These notes report only estimates from a machine-learned model of what the named methods would give, not calculations or measurements. Some random noise has been added.

When a defect pair of Cd-site Pd and Cd-site Mo in zincblende CdTe is treated with ML-predicted HSE, the complex binding energy (energy released on pairing) for neutral defects is about 0.72 eV.
Note on Re on Sc's site next to interstitial Cr in cubic Sc2O3 (Ia-3): association energy for neutral pair from neutral constituents (energy released on pairing) with ML-predicted HSE is 1.61 eV.
At the ML-predicted HSE level, the E_b for neutral pair from neutral constituents (energy released on pairing) for W at a substitutional site adjacent to Au at an interstitial site in carbon (C) (Fd-3m) is about 1.2 eV.
Result for interstitial Cu next to interstitial Mo in α-Al2O3 (R-3c), ML-predicted HSE level, binding energy (positive if they attract) (between neutral defects): about 0.4 eV.
ML-predicted HSE binding energy (positive if they attract) (between neutral defects) for the sulfur–tantalum complex (S$_\text{Te}$–Ta$_\text{i}$) in cubic ZnTe (zinc telluride) (F$\bar{4}$3m, cubic): 0.4 eV.
The ML-predicted HSE number for the pairing energy (neutral defects, > 0 is attractive) of Sc in an interstitial position adjacent to P at the S position in 2H-tungsten disulphide is 2.0 eV.
Evaluating the pair binding strength (energy by which the neutral pair lies below its separate neutral constituents) for As occupying one Te site as a nearest neighbour of an empty Te lattice site in ML molybdenum ditelluride with ML-predicted HSE gives 1.0 eV.
Checked the ML-predicted HSE binding energy (positive if they attract) (between neutral defects) for Ba on B's site next to interstitial Ti in cubic BAs (F-43m) and got 2.1 eV.
With exchange and correlation described by ML-predicted HSE, the binding energy of the complex for neutral pair from neutral constituents (energy cost of separating the pair) for a complex of a Ga substitutional on Ce and an interstitial Nb atom in ceria (CeO2) is 2.41 eV.
For Sc on the Ga site neighboring Cd on the Ga site in zinc-blende GaAs, the binding energy for neutral pair from neutral constituents (positive = bound) expected from ML-predicted HSE is 0.6 eV.
Modelling the C_{O}–Moᵢ center in m-hafnia with ML-predicted HSE, one finds that the binding energy Eb (isolated defects minus complex) for neutral defects is 5.66 eV.
Applied to Pd on Al's site next to interstitial Cl in wurtzite AlN (P63mc), ML-predicted HSE gives the binding energy (positive if they attract) (between neutral defects) as 2.9 eV.
In the ML-predicted HSE description of a defect pair of chromium at the tin position and a vanadium interstitial in rutile SnO2, the Eb (energy cost of separating the pair) for neutral defects is 3.90 eV.
According to ML-predicted HSE, the association energy (energy released on pairing, with all species neutral) for the first-neighbour pair formed by an extra Hf atom on the monolayer and Bi on the Mo sublattice in ML molybdenum diselenide equals 4.7 eV.
Turning to a single O adatom paired with Bi at a site normally held by Se at nearest-neighbour distance in ML tungsten diselenide, the ML-predicted HSE binding energy (drop in energy from two distant neutral defects to one neutral pair) amounts to 0.3 eV.
For the binding energy of the complex for neutral pair from neutral constituents (energy released on pairing) of a defect pair of nitrogen substituting for oxygen and antimony substituting for oxygen in θ-Al2O3, ML-predicted HSE yields 1.10 eV.
